Properties predicted by machine learning for known or invented materials (not first-principles results):

| Formula | Space group | Method | Remark | Result |
|---|---|---|---|---|
| K₂SiO₃ | C2/c | ML-r2SCAN+U | - | ΔH_f -2.60 eV per atom |
| TeP5 | C2 | ML-r2SCAN and r2SCAN+rVV10 | - | static ε_r 11.8 |
| GaN(101̄0) covered by PtBi | - | ML-r2SCAN with HSE06 band edges | this method failed a lab check | electron barrier height 1.46 eV |
| Tb₃Ir₂Cu₃ | Cmcm | ML-DFT (r2SCAN) | - | bulk modulus 107 GPa |
| amorphous Si96Zr4 oxynitride with 46% N | - | ML-DFT (r2SCAN) | a learned potential made the glass | static relative permittivity ε_r 6.45 |
| HfZrMn₁₂S₁₆ | R3m | ML-DFT (r2SCAN) | - | bulk modulus 65 GPa |
| Ba12Ni2Ag4AuN3 | P4/mmm | ML-DFT (r2SCAN) | - | predicted E_gap 0.00 eV |
| Ag₃Ni₃TeO₈ | C2/m | ML-DFT (r2SCAN) | - | predicted E_gap 0.00 eV |
| amorphous Si85La15 oxynitride with 10% N | - | an ML model of a learned potential | - | density 2.96 g/cm3 |
| CaMgTi₂Al₂Au₇ | Pmm2 | ML-DFT (r2SCAN) | - | plasma frequency ω_p 3.55 eV |
| ML PtS₂/CoSi₂(111) interface | - | ML-r2SCAN+rVV10 with HSE06 band edges | this method failed a lab check | electron barrier height 1.02 eV |
| ScTa₂W₅CN₁₀ | P6₃/mmc | ML-r2SCAN, quasi-harmonic to first order | - | direction-averaged linear expansion coefficient α_L(300 K) computed with the r2SCAN functional 4.4 ×10⁻⁶ K⁻¹ |
| ML HfSe₂/IrTe₂ interface | - | ML-r2SCAN+rVV10 with HSE06 band edges | this method failed a lab check | electron barrier height 0.30 eV |
| TaAs(001)/BaSrTi₂O₆(110) [perovskite (100)] | - | ML-r2SCAN+rVV10 with HSE06 band edges | this method failed a lab check | electron barrier height 0.17 eV |
| (110) CaGe(AcO₃)₂ surface | P2₁ | an ML model of the study of adsorption in HSE06 (starting from r2SCAN's structures) | - | E_ads of NH₂ (HSE06) 0.68 eV |
| CaSrRh₂As₂ | Imm2 | ML-DFT (r2SCAN) | - | plasma frequency ω_p 3.59 eV |